Estimates for ideal, clean interfaces

1. TaB2(0001) (P6/mmm)/Ba2CaWO6(101) (I4/m): estimated r²SCAN+rVV10 (remark: this method failed a lab check: work of separation) W_sep 0.98 J/m²
2. Pm-3m CsPbCl3(110) on Pnma LaAsTe(001): estimated r²SCAN+rVV10 W_sep 0.68 J/m²
3. TiSi(001) (Pnma)/CaO2H2(0001) (P-3m1): estimated r²SCAN+rVV10 (remark: this method failed a lab check: work of separation) W_sep 0.8 J/m²
4. GaSb(100) (F-43m)/TiNiSn(110) (F-43m): estimated r²SCAN+rVV10 W_sep 2.08 J/m²
5. film of Ir(111) on CdF2(110): estimated r²SCAN+rVV10 (remark: this method failed a lab check: a work of adhesion's change between two substrates) W_sep 1.08 J/m²
6. Yb(110) (Fm-3m)/CuCl(110) (F-43m): estimated r²SCAN+rVV10 (remark: this method failed a lab check: work of separation) W_sep 2.19 J/m²
7. Zr(0001) (P63/mmc)/Ta(110) (Im-3m): estimated r²SCAN+rVV10 W_sep 4.17 J/m²
8. ZrB2(11-20) (P6/mmm)/RbHoS2(0001) (R-3m): estimated r²SCAN+rVV10 (remark: this method failed a lab check: work of separation) W_sep 0.36 J/m²